{"formula": "1L HfSe2/Td-WTe2 interface", "xc": "ML-r2SCAN+rVV10", "energy per unit area to separate the interface into unrelaxed slabs [J m⁻²]": 0.25}
{"formula": "1L BiOCl/Sn(100) interface", "xc": "ML-r2SCAN+rVV10", "energy per unit area to separate the interface into unrelaxed slabs [J m⁻²]": 0.27}
{"formula": "1L HfSe2/Ru(0001) interface", "xc": "ML-r2SCAN+rVV10", "energy per unit area to separate the interface into unrelaxed slabs [J m⁻²]": 1.37}
{"formula": "monolayer WSi2N4 on Ru(10-10)", "xc": "ML-r2SCAN+rVV10", "energy per unit area to separate the interface into unrelaxed slabs [J m⁻²]": 0.61}